However they are worded, all statements below give machine-learned estimates of the named method's results, not calculations or measurements. Some random noise has been added.

Property: pair stabilization energy (energy saved by combining two neutral defects into a neutral complex); system: silicon at a site normally held by S as a nearest neighbour of a single cobalt adatom in 1L MoS<sub>2</sub>; surrogate hybrid DFT (HSE06) value: 2.7 eV.
Surrogate hybrid DFT (HSE06) pairing energy (> 0 is attractive) for neutral pair from neutral constituents for As on N's site next to interstitial Zr in h-BN (P63/mmc): 0.5 eV.
Surrogate hybrid DFT (HSE06) predicts the binding energy Eb for neutral defects (energy cost of separating the pair) for a complex of a substitutional sulfur impurity at the nitrogen site and a substitutional antimony impurity at the nitrogen site in wurtzite gallium mononitride to be 0.4 eV.
The pair binding strength (energy by which the neutral pair lies below its separate neutral constituents) obtained with surrogate hybrid DFT (HSE06) for 1L MoS<sub>2</sub> with gallium substituting for Mo sitting right next to the Mo vacancy is 0.9 eV.
Next is Zn on Ge's site next to interstitial Ag in diamond-cubic Ge (Fd-3m), where surrogate hybrid DFT (HSE06) puts the binding energy (positive if they attract) (between neutral defects) at about 1.4 eV.
We consider the oxygen-tantalum pair (Oᵢ–Ta_Ge) in diamond-cubic Ge (Fd3̄m), for which the surrogate hybrid DFT (HSE06) binding energy (neutral pair from neutral constituents, positive if bound) is 2.2 eV.
Evaluating the binding energy (positive if they attract) (between neutral defects) for a defect pair of the S interstitial and Ag replacing Ge (S_i–Ag_Ge) in zinc-blende GeSi (atomically ordered alloy) with surrogate hybrid DFT (HSE06) gives 1.52 eV.
